Task: estimate the ML-r2SCAN meta-GGA result for tetragonal mercury magnesium telluride HgMgTe2 in I-42d, No. 122 (temperature: 300).
Answer: isotopically pure average lattice thermal conductivity at 300 K (r2SCAN, BTE) 0.8 W/(m K)